Surrogate-model predictions

Q: What does estimated r2SCAN+rVV10 give for a tetragonal CuMnAs(100)/trigonal Li2CeP2(10-11) stack (remark: this method failed a lab check: work of separation)?
A: The work of separation is 1.15 J/m².

Task: estimate the estimated r2SCAN+rVV10 result for an orthorhombic Na2PtO2(011)/rhombohedral MgPdF6(01-12) stack.
Answer: work of separation 1.6 J/m²

Task: estimate the estimated r2SCAN+rVV10 result for I-42m Cu2CdGeSe4(001) on P63/mmc SrCuAs(10-10).
Answer: work of separation 0.85 J/m²

Q: What does estimated r2SCAN+rVV10 give for a cubic ZrO2(111)/rhombohedral MoS2(0001) stack?
A: The work of separation is 0.38 J/m².

Q: What does estimated r2SCAN+rVV10 give for Fm-3m Co2MnSn(100) on Fm-3m Co2FeAl(100)?
A: The work of separation is 5.69 J/m².

Task: estimate the estimated r2SCAN+rVV10 result for I4/mmm Pt2Si(101) on I4/mcm Ni2B(110).
Answer: work of separation 4.2 J/m²

Task: estimate the estimated r2SCAN+rVV10 result for a cubic HfN(100)/tetragonal Pt2Si(112) stack.
Answer: work of separation 2.98 J/m²

Task: estimate the estimated r2SCAN+rVV10 result for an orthorhombic Nb5B6(010)/hexagonal NbN(10-10) stack.
Answer: work of separation 3.91 J/m²

Task: estimate the estimated r2SCAN+rVV10 result for an orthorhombic SrSn(010)/cubic NbIr3(100) stack.
Answer: work of separation 2.66 J/m²

Task: estimate the estimated r2SCAN+rVV10 result for Fm-3m ThO2(111) on Immm Sr2PdO3(001).
Answer: work of separation 0.97 J/m²

Q: What does estimated r2SCAN+rVV10 give for an orthorhombic Ga(111)/W(110) (Im-3m) stack?
A: The work of separation is 3.57 J/m².

Task: estimate the estimated r2SCAN+rVV10 result for C2/c SrGa4O7(110) on R-3m Al4C3(0001).
Answer: work of separation 1.5 J/m²